formula	symmetry	theory	bulk modulus K [GPa]
Al₂SnGeO₇	#1	ML-PBEsol	186
GdPd2	Fd-3m	ML-r2SCAN	127
ordered SrAl₀.₇₅Ga₀.₂₅SnN₃	#164	ML-r2SCAN	151
CeRh2P2	P4/nmm	ML-r2SCAN	163
ZrGe₂WF₁₂	#225	ML-r2SCAN+U	53
ordered Ba₀.₅Sr₁.₅Ge	#26	ML-r2SCAN	29
ordered Hf₀.₅Ti₀.₅CuGe₂	#99	ML-r2SCAN	130
Lu₂Ir₄In₃Sn	#63	ML-r2SCAN	141
Na3GaGe3	Imm2	ML-r2SCAN+rVV10	34
Sr₅Pt₂Ag	#140	ML-r2SCAN	32
Y₂CoIr₃P₄	#115	ML-r2SCAN	183
SrPb3SeS3	Pm-3m	ML-r2SCAN	54
MnSb₂F₁₂	#2	ML-r2SCAN+rVV10	24
HgBe₄Te₅	#119	ML-r2SCAN	55
AgZrO(AsO₄)	#15	ML-r2SCAN	89
Lu₄Te₅	#194	ML-r2SCAN	49